Exercise 4. Use the fact that the ML-estimated elastic constant C11 of Rb9Cu2Te3I25 is 21 gigapascals.